Compound; Symmetry; Case; Functional; Remark; Result
Fe₅B₂P; I4/mcm; -; ML-GGA-PBEsol; -; resistivity at 300 K 56 μΩ cm
Pt(111) [Fm3̄m]/BaO(100) [Fm3̄m] stack; -; -; ML-r2SCAN+rVV10; this method failed a lab check; work of separation 1.22 J/m²
PdSn₃/ZnS(110) Schottky junction; -; -; ML-r2SCAN with HSE06 band edges; this method failed a lab check; electron barrier 1.52 eV
Nb₃Au₂/Ge(111) Schottky junction; -; -; ML-r2SCAN with HSE06 band edges; this method failed a lab check; electron barrier 0.54 eV
YC₂/AlSb(001) Schottky junction; -; -; ML-r²SCAN; -; interface energy -0.02 J/m²
NaSc₄N₃; R3̄m; -; ML-r²SCAN; -; mean linear thermal expansion at 300 K 11.1 ppm/K
fcc scandium; -; isolated Te impurity; ML-r²SCAN; -; heat of solution from its element -1.77 eV
amorphous As41Si3Se42S14; -; -; ML-r2SCAN+rVV10; a learned potential made the glass; density 4.04 g/cm³
Ca₄AcLa₇Te₁₆; Pmn2₁; -; ML-HSE06; -; estimated band gap 1.36 eV
melt-quenched amorphous Si₁₅Te₁₂Se₄₉S₂₄ (at.%); -; -; ML-r2SCAN+rVV10; a learned potential made the glass; Young's modulus 12.5 GPa
HfRh₃/AlN(0001̄) Schottky junction; -; -; ML-r²SCAN; -; interface energy 2.03 J/m²
HfZr₂Au; P4/mmm; -; ML-r²SCAN; -; shear modulus 48.1 GPa
La7Ir16O45(BO3); P31m; -; ML-r²SCAN; -; bulk modulus 124 GPa
KBr(110) [Fm3̄m]/TiN(100) [Fm3̄m] stack; -; -; ML-r2SCAN+rVV10; this method failed a lab check; work of separation 0.37 J/m²
SrY₃S₄; Cmmm; -; ML-r2SCAN+rVV10; -; estimated band gap 0.00 eV
CaMgTe2O7; Ama2; (010) surface, from the bulk band edges; ML-HSE06; -; ionization potential 7.09 eV
Cu₂CdGeTeSe₃; Cm; Mg_Cu center; ML-HSE06; further charges may be stable; transition level above valence band (+1/0) 0.77 eV
Si₉Se₂; P4̄m2; -; ML-r2SCAN+rVV10; -; estimated band gap 0.36 eV
BaY₂S₄; Pnma; -; ML-r2SCAN and r2SCAN+rVV10; -; electronic permittivity 5.43
TlK(OH)Cl; P2₁/m; -; ML-r2SCAN+rVV10; -; hole mass 1.74 m_e
Ca6Nb3FeCo2O18; Fm-3m; -; ML-r2SCAN+U and HSE06; -; electronic permittivity 4.79
amorphous Y68Cu32 oxide; -; -; ML-r²SCAN; a learned potential made the glass; estimated gap with tail states 3.12 eV
R3m BaTiO3(11-20) on R-3m Ba3Nb2O8(01-12); -; -; ML-r2SCAN+rVV10 with HSE06 band edges; -; valence offset (film less substrate) 0.38 eV
stack of two AsOI monolayers; -; -; ML-r2SCAN+rVV10; this method failed a lab check; work of separation 0.243 J/m²
GeSe monolayer in contact with PdBi₂; -; -; ML-r2SCAN+rVV10; -; unrelaxed work of separation 0.45 J/m²
HfSe₂ monolayer in contact with TiS₂; -; -; ML-r2SCAN+rVV10 with HSE06 band edges; this method failed a lab check; electron barrier 1.03 eV
MnBi(101̄0) [P6₃/mmc] on a Ba₃GeO(010) [Pnma] substrate; -; -; ML-r2SCAN+rVV10 with HSE06 band edges; this method failed a lab check; electron barrier 0.58 eV
Sr₁₆MoSi₇O₃₂; P1; vanadium-on-Sr substitution; ML-HSE06; further charges may be stable; transition level above valence band (0/-1) 3.29 eV
BeRu₄Ga₅; Cmmm; -; ML-r²SCAN; -; shear modulus 92 GPa
stack of two As₂S₂Se monolayers; -; -; ML-r2SCAN+rVV10; this method failed a lab check; work of separation 0.298 J/m²
SrTiO₃/CaSnO₃ heterojunction on GdScO₃(001); -; -; an ML model of a dielectric-dependent hybrid + spin-orbit coupling; this method failed a lab check; hole barrier from the first layer into the second 1.10 eV
B₀.₇Ta₀.₃O₁.₈ in contact with Ge; -; -; ML-r2SCAN with hybrid band edges; "a learned potential made the glass; this method failed a lab check"; electron barrier 2.38 eV